Output of a DFT surrogate for possibly hypothetical materials (not calculations).

Ir₉Cu₆Sc₁₀La₅ in P3̄1m
functional: ML-DFT-r2SCAN
imaginary dielectric function ε_2 (interband only) at 1.5 eV: 25.5

PtRh₅Pb₂ in Pbam
functional: ML-DFT-r2SCAN
imaginary dielectric function ε_2 (interband only) at 1.5 eV: 45.6